Machine-learning estimates for real and hypothetical materials

Formula & Space group & Method & Result \\
\hline
monoclinic FrAg(NbO₃)₂ & C2/m, No. 12 & ML-r2SCAN + spin-orbit coupling & conduction spin splitting 0.0 meV \\
rhombohedral Rb₂KAu₃As₂ & R-3m, No. 166 & ML-r2SCAN+rVV10 & electron mass (along c) 0.69 m_e \\